1. InSn2Te3 (Immm), neutral In vacancy, In-rich: ML-r2SCAN E_f 0.22 eV
2. melt-quenched amorphous silicon barium aluminum oxynitride (Ba/(Si+Ba+Al) = 0.18, Al/(Si+Ba+Al) = 0.16, N/(N+O) = 0.2): ML-r²SCAN+rVV10 (remark: a learned potential made the glass) ρ 3.25 g/cc
3. C12H18F2O2 (Immm): ML-HSE06 estimated band gap 5.61 eV
4. Ca1 I1 O2 Pu1 (P2_1/m): ML-r²SCAN+U (remark: without LO-TO splitting) top zone-centre optical mode 518 cm^-1
5. β-Al0.5Ga1.5O3/β-Al0.5In0.25Ga1.25O3 on β-Al0.75Ga1.25O3(−201): an ML model of a dielectric-dependent hybrid + SOC (remark: this method failed a lab check) conduction-band offset (β-Al0.5In0.25Ga1.25O3 minus β-Al0.5Ga1.5O3) -0.12 eV
6. Mo(Na) alloy at 500 K: ML-r2SCAN segregation free energy at grain boundaries (ΔF_seg) -1.19 eV
7. O9 Rh3 Sr2 (I23): ML-r2SCAN plasma energy ħω_p 0.79 eV
8. melt-quenched amorphous B0.48Si0.29Ba0.23O1.53: ML-r2SCAN (remark: a learned potential made the glass) static dielectric constant 6.90
9. Sr2La4AsBrO9 (P21/c): ML-r2SCAN hole effective mass m_p* 5.7 m_0
10. Ba3 O9 Y4 (R3), fluorine in an interstitial position: an ML model of the study of a defect (r²SCAN, against HSE06's band edges) (remark: further charges may be stable) ΔH_f of the defect at E_F = E_VBM + E_g/2 in its most favorable growth limit -0.13 eV
11. ScCu/InGaP2 (001): ML-r²SCAN with HSE06 band edges (remark: this method failed a lab check) n-type SBH 0.53 eV
12. C2 Co1 O6 Tc1 (C2/c): ML-r²SCAN+U bulk modulus K 132 GPa
13. lithium ytterbium sulfide(10-11) surface (R-3m): ML-RPBE hydrogen adsorption energy calculated with the RPBE functional -0.04 eV
14. Ba2Ca3HfTeS6 (P21/m): ML-r²SCAN+rVV10 shear modulus 31.2 GPa
15. Co3Fe2Te4 (P42/m): ML-r2SCAN plasma energy ħω_p 1.52 eV
16. amorphous Nb47Pd41Si7Zr5 oxide: ML-r²SCAN+rVV10 (remark: a learned potential made the glass) Young modulus 70 GPa
17. Ca1 H1 Pd1 Se2 U1 (Pm): ML-r²SCAN+rVV10 ΔE_f -1.29 eV atom⁻¹
18. amorphous Ta76Nb19Zr5 oxide: ML-r2SCAN (remark: a learned potential made the glass) static dielectric constant 20.2
19. melt-quenched amorphous B0.62Si0.26Al0.12O1.63: ML-r²SCAN+rVV10 (remark: a learned potential made the glass) formation energy per atom -2.71 eV atom⁻¹
20. TaTiMn2P2Au2 (P3m1), (10-11) surface: ML-RPBE surface formation energy 1.04 J m-2
21. Li5Al3B2Te10 (I-4): ML-B3LYP static dielectric constant 7.8
22. melt-quenched amorphous P0.53C0.41H0.06 (2.535 g/cc): ML-r2SCAN (remark: a learned potential made the glass) static dielectric constant 13.3
23. Ba1 Co2 Sn8 (Cccm): ML-r2SCAN ΔE_f -0.08 eV atom⁻¹
24. Cu1 Mn1 O3 (R-3), 300 K: ML-r²SCAN+U lattice contribution to thermal conductivity in the isotopically pure limit 12.0 W m-1 K-1
25. Ir8 Pt2 V7 (P3_2): ML-r²SCAN, from the Fermi surface average plasma frequency 2.37 eV
26. F-43m GaSb(100) on F-43m CuI(100): ML-r²SCAN+rVV10 with HSE06 band edges valence-band offset (GaSb minus CuI) 0.62 eV
27. Ca1 Te4 Y2 (C2/m): ML-r2SCAN clamped-ion permittivity ε_∞ computed with the r2SCAN functional 7.04
28. MnAl2H8Se12O4 (P-1): ML-r²SCAN+rVV10 bulk modulus K 19.7 GPa
29. PbHfO4 (I41/a), (001) surface: an ML model of the study of adsorption in HSE06+D4 (starting from r²SCAN+rVV10's structures) S* adsorption energy ΔE_ads (hybrid DFT, HSE06+D4) 0.28 eV
30. H3 K2 O8 P1 S1 (Fmm2), neutral vacant oxygen site, at the O-rich extreme: ML-HSE06 E_f 2.81 eV
31. La2MgCo2Sn3 (P4/mbm): ML-r2SCAN shear modulus 40.5 GPa
32. Mn10 S9 Te3 (P2_1/c): ML-r²SCAN+rVV10, quasi-harmonic to first order α_V/3 at room temperature (r2SCAN) 14.9 10⁻⁶/K